Surrogate-model predictions

compound	method	work of separation [J/m²]
film of Pbam PbZrO3(001) on I-4 ZnGa2Te4(001)	surrogate r2SCAN+rVV10	1.05
P42/mnm MnF2(100) on Fm-3m LaP(100)	surrogate r2SCAN+rVV10	0.75